formula & method & remark & predicted band gap including tail states [eV] \\
\hline
amorphous La$_{18.9}$Si$_{14.2}$Sr$_{6.3}$O$_{55.8}$N$_{4.8}$ & ML-r²SCAN & a learned potential made the glass & 3.65 \\
amorphous Ge34Y27Ta26Al13 oxide & ML-HSE06 & a learned potential made the glass & 5.01 \\